## Sr2La2MgTi3O12 (P1)
ML-r2SCAN results
average LTC at 300 K excluding isotope scattering, from r2SCAN Boltzmann transport calculations: 2.32 W/(m K)

## Hg3BeS4 (I-42m, tetragonal), temperature: 300
ML-r2SCAN+rVV10 results
average LTC at 300 K excluding isotope scattering, from r2SCAN Boltzmann transport calculations: 0.57 W/(m K)